A fitted model's guesses for known or invented materials:

ML-r2SCAN run on Y2Hf3Zr2MoN7 (Imm2) finished: shear modulus = 155 GPa
ML-r²SCAN+U run on F2HN6Si3 (C2/m) finished: bulk modulus B = 60 GPa
ML-r²SCAN with HSE06's shift run on amorphous Ge18As22Te60 (remark: a learned potential made the glass; this method failed a lab check) finished: estimated Tauc gap energy E_T = 0.66 eV
ML-r2SCAN run on AcAl7InNb7Pd8Ti7 (Pm) finished: E_f = -0.51 eV per atom